ML-r²SCAN shifted to the HSE06 gap predicts that scandium(III) hydroxide (R3̄) has a birefringence at 589 nm of 0.0209.
ML-DFT-r2SCAN predicts that Np₃ScCs₂O₁₂ (R3̄m) has a density of 6.08 g cm⁻³.
ML-DFT-r2SCAN gives ZrSc₂N (Immm) an electrical resistivity times electron MFP of 15.6 ×10⁻¹⁶ Ω m².
ML-DFT-r2SCAN predicts that Ni₃Sn₂Sb (R3̄m) has an unscreened plasma energy (minimum over polarisation directions) of 4.45 eV.